Surrogate-model predictions

Q: What does ML-predicted r2SCAN+rVV10 give for Pb(001) on ThO2(111) (fluorite structure) (remark: this method failed a lab check: a work of adhesion's change between two substrates)?
A: The work of separation W_sep is 0.4 J m⁻².

Task: estimate the ML-predicted r2SCAN+rVV10 result for Aem2 Ta3S2 (010) on an I4/mmm Pa (110) substrate.
Answer: work of separation W_sep 2.4 J m⁻²

Task: estimate the ML-predicted r2SCAN+rVV10 result for I4/mmm In (110) on an I-43d Cu15Si4 (100) substrate.
Answer: work of separation W_sep 1.9 J m⁻²

Task: estimate the ML-predicted r2SCAN+rVV10 result for Pm-3m NdHg(100) on Cmc21 Ge2ON2(110) (remark: this method failed a lab check: work of separation).
Answer: work of separation W_sep 3.3 J m⁻²

Q: What does ML-predicted r2SCAN+rVV10 give for C2 Ni5Ge3 (110) on a P-421c Pd4S (100) substrate?
A: The work of separation W_sep is 3.5 J m⁻².

Task: estimate the ML-predicted r2SCAN+rVV10 result for P-3m1 BaMg2As2(0001) on R-3 MgTiO3(0001).
Answer: work of separation W_sep 1.2 J m⁻²

Q: What does ML-predicted r2SCAN+rVV10 give for Pnma NaMgF3 (010) on a P-3m1 CaI2 (0001) substrate?
A: The work of separation W_sep is 0.2 J m⁻².

Q: What does ML-predicted r2SCAN+rVV10 give for P63/mmc ZrNi3 (0001) on an I4/mcm Mo2B (101) substrate?
A: The work of separation W_sep is 4.5 J m⁻².

Q: What does ML-predicted r2SCAN+rVV10 give for P3112 V6C5 (0001) on a P-3m1 HfSe2 (0001) substrate (remark: this method failed a lab check: work of separation)?
A: The work of separation W_sep is 0.3 J m⁻².

Q: What does ML-predicted r2SCAN+rVV10 give for Fm-3m ZrN (100) on a Fm-3m Ac (100) substrate?
A: The work of separation W_sep is 1.4 J m⁻².

Task: estimate the ML-predicted r2SCAN+rVV10 result for Fd-3m La2Hf2O7 (110) on an Imma Zn2SnO4 (100) [spinel (110)] substrate.
Answer: work of separation W_sep 1.1 J m⁻²

Q: What does ML-predicted r2SCAN+rVV10 give for Pnma SrCaSn (100) on a Cmc21 Si2N2O (110) substrate?
A: The work of separation W_sep is 2.3 J m⁻².

Task: estimate the ML-predicted r2SCAN+rVV10 result for R-3m RbSmS2 (0001) on a P63/mmc LaSeF (10-12) substrate.
Answer: work of separation W_sep 0.4 J m⁻²

Task: estimate the ML-predicted r2SCAN+rVV10 result for Fm-3m TaC (100) on a Fm-3m Rb2SnCl6 (100) substrate (remark: this method failed a lab check: work of separation).
Answer: work of separation W_sep 0.3 J m⁻²

Task: estimate the ML-predicted r2SCAN+rVV10 result for Fm-3m Pd (110) on a Pnma BiCuS2 (001) substrate (remark: this method failed a lab check: work of separation).
Answer: work of separation W_sep 2 J m⁻²

Q: What does ML-predicted r2SCAN+rVV10 give for P-3m1 Er2O2Se(0001) on R-3m SrUO4(01-12)?
A: The work of separation W_sep is 1.8 J m⁻².